- O6 Si2 Sn1 [P3₂]: ML-r2SCAN, of the electrons alone, at long wavelengths refr. index 1.627
- Be2 O10 Si2 Te1 Y2 [P2₁/c]: ML-r2SCAN+U and HSE06 refr. index 1.86